Br2 Mg1 O2 Sr2 in I4/mmm was studied in ML-r²SCAN + SOC, where its linear-in-k valence-band spin-splitting parameter equals 0.0000 eV Å.
Within ML-r²SCAN + SOC, Ca1 Hf1 Se3 in Pnma is found to have a linear-in-k valence-band spin-splitting parameter of 0.0000 eV Å.
Within ML-r²SCAN + SOC, Al1 Fr1 S1 Se1 in Cc is found to have a linear-in-k valence-band spin-splitting parameter of 0.1639 eV Å.
Ag2 Nb1 O6 P1 in C2/m was studied in ML-r²SCAN + SOC, where its linear-in-k valence-band spin-splitting parameter equals 0.0000 eV Å.
Ag5 Ba2 S6 Y1 in P3m1 was studied in ML-r²SCAN + SOC, where its linear-in-k valence-band spin-splitting parameter equals 0.0736 eV Å.
Within ML-r²SCAN + SOC, mercuric oxide (HgO) in Pnma is found to have a linear-in-k valence-band spin-splitting parameter of 0.0000 eV Å.
Within ML-r²SCAN + SOC, Br6 Cs1 K3 Tl2 in C2/m is found to have a linear-in-k valence-band spin-splitting parameter of 0.0000 eV Å.
Within ML-r²SCAN + SOC, H2 I1 O1 Rb1 in Pmma is found to have a linear-in-k valence-band spin-splitting parameter of 0.0000 eV Å.
Within ML-r²SCAN + SOC, Ga2 Ge1 Te6 in C2/c is found to have a linear-in-k valence-band spin-splitting parameter of 0.0000 eV Å.
Bi1 La2 Rb3 Se6 in C2/m was studied in ML-r²SCAN + SOC, where its linear-in-k valence-band spin-splitting parameter equals 0.0000 eV Å.
Cl4 Fr1 K2 Tl1 in P2/m was studied in ML-r²SCAN + SOC, where its linear-in-k valence-band spin-splitting parameter equals 0.0000 eV Å.
Within ML-r²SCAN + SOC, Ca1 Li2 Mg1 Sb2 in Pmc21 is found to have a linear-in-k valence-band spin-splitting parameter of 0.3648 eV Å.
Within ML-r²SCAN + SOC, Cl2 Sr2 Te1 in R-3m is found to have a linear-in-k valence-band spin-splitting parameter of 0.0000 eV Å.
Within ML-r²SCAN + SOC, NbBr4F in P-1 is found to have a linear-in-k valence-band spin-splitting parameter of 0.0000 eV Å.
Within ML-r²SCAN + SOC, C11H11BrN2O2S in P-1 is found to have a linear-in-k valence-band spin-splitting parameter of 0.0000 eV Å.
Au1 Bi5 Li2 O11 in P1 was studied in ML-r²SCAN + SOC, where its linear-in-k valence-band spin-splitting parameter equals 0.1811 eV Å.
N2 S3 Y4 in C2/c was studied in ML-r²SCAN + SOC, where its linear-in-k valence-band spin-splitting parameter equals 0.0000 eV Å.
K2CaTb2CeAg6Te10 in P2/m was studied in ML-r²SCAN + SOC, where its linear-in-k valence-band spin-splitting parameter equals 0.0000 eV Å.
Within ML-r²SCAN + SOC, NaC4O3N2H4Br in C2/c is found to have a linear-in-k valence-band spin-splitting parameter of 0.0000 eV Å.
Within ML-r²SCAN + SOC, Cl3 I3 K8 O1 in R-3m is found to have a linear-in-k valence-band spin-splitting parameter of 0.0000 eV Å.
Within ML-r²SCAN + SOC, Cu1 La1 N2 Sr1 in Cmce is found to have a linear-in-k valence-band spin-splitting parameter of 0.0000 eV Å.
B16 H12 N2 in P21/c was studied in ML-r²SCAN + SOC, where its linear-in-k valence-band spin-splitting parameter equals 0.0000 eV Å.
Within ML-r²SCAN + SOC, Br5 Cl7 Mg6 in Amm2 is found to have a linear-in-k valence-band spin-splitting parameter of 0.0807 eV Å.
Within ML-r²SCAN + SOC, O4 Rb5 Tb1 in Pmmn is found to have a linear-in-k valence-band spin-splitting parameter of 0.0000 eV Å.
Within ML-r²SCAN + SOC, Na2 Se5 Sn2 in C2/c is found to have a linear-in-k valence-band spin-splitting parameter of 0.0000 eV Å.
Ag1 Ba1 Sc1 Te3 in Pnma was studied in ML-r²SCAN + SOC, where its linear-in-k valence-band spin-splitting parameter equals 0.0000 eV Å.
Within ML-r²SCAN + SOC, C10H8N2O6V2Mg in P-1 is found to have a linear-in-k valence-band spin-splitting parameter of 0.0000 eV Å.
Within ML-r²SCAN + SOC, Ca2 Ce1 S4 in Pbam is found to have a linear-in-k valence-band spin-splitting parameter of 0.0000 eV Å.
Ac1 Ag1 S4 Ti1 in P-1 was studied in ML-r²SCAN + SOC, where its linear-in-k valence-band spin-splitting parameter equals 0.0000 eV Å.
At1 Br2 Cs2 Tl1 in I4/mmm was studied in ML-r²SCAN + SOC, where its linear-in-k valence-band spin-splitting parameter equals 0.0000 eV Å.
Within ML-r²SCAN + SOC, Ca2YSbS6 in Fm-3m is found to have a linear-in-k valence-band spin-splitting parameter of 0.0000 eV Å.
Within ML-r²SCAN + SOC, Li2 O6 Ta1 V1 in P4/mmm is found to have a linear-in-k valence-band spin-splitting parameter of 0.0000 eV Å.